Approximate values from a learned model for real and hypothetical materials

[ML-r2SCAN+rVV10] Br2Cl2Cs2Sr [I4/mmm], V_Cl (q = 0), at the Cl-rich extreme: ΔEf = 5.00 eV
[ML-PBEsol] LaPdSn5 [P4/mmm], V_Sn (q = 0), at the Sn-rich extreme: ΔEf = 0.28 eV
[ML-r2SCAN] CaFe2O4-type strontium yttrium oxide, V_Sr (q = 0), at the Sr-rich extreme: ΔEf = 8.51 eV
[ML-r2SCAN] Co3Hf15Mn2N5 [P2/m], V_Hf (q = 0), at the Hf-rich extreme: ΔEf = 2.71 eV